Rough figures, taken from calculations and perturbed at random

monoclinic HfO2 [P2_1/c], tungsten–carbon defect pair (W_Hf–C_O) by approximate HSE06 (remark: some electrons of C_O–W_Hf(-4) may be the host's own; C_O–W_Hf can rearrange into a lower defect) -> (3-/4-) transition level above the valence band 5.31 eV